A fitted model's guesses for materials that may not exist (not calculations)

When CaCu5-type ThNi$_{5}$ is calculated with ML-r2SCAN meta-GGA, the cohesive energy with spin-orbit coupling is 5.07 eV/atom. We ran ML-r2SCAN meta-GGA on YCa$_{4}$Pa [Amm2] and found that its cohesive energy with spin-orbit coupling is 2.84 eV/atom. We ran ML-r2SCAN meta-GGA on Ca$_{32}$ZrZn$_{21}$Fe$_{3}$Ni$_{7}$ [P-43m] and found that its cohesive energy with spin-orbit coupling is 2.50 eV/atom. We ran ML-r2SCAN meta-GGA on Co4IrCa [Cmm2] and found that its cohesive energy with spin-orbit coupling is 4.55 eV/atom.